Values estimated by a neural network for real and hypothetical materials (not calculations)

ML-r²SCAN run on Ag with H in solid solution (600 K) finished: intergranular segregation free energy = 0.00 eV
ML-r²SCAN run on Ni with H in solid solution (500 K) finished: intergranular segregation free energy = -0.29 eV
ML-r²SCAN run on S in Al at 550 K finished: intergranular segregation free energy = -1.06 eV
ML-r²SCAN run on Pt with Hf in solid solution (850 K) finished: intergranular segregation free energy = -0.02 eV
ML-r²SCAN run on Se in Au at 700 K finished: intergranular segregation free energy = -0.46 eV
ML-r²SCAN run on Cu with Sn in solid solution (450 K) finished: intergranular segregation free energy = -0.63 eV
ML-r²SCAN run on N in Ir at 500 K finished: intergranular segregation free energy = -1.21 eV
ML-r²SCAN run on Al with P in solid solution (650 K) finished: intergranular segregation free energy = -0.58 eV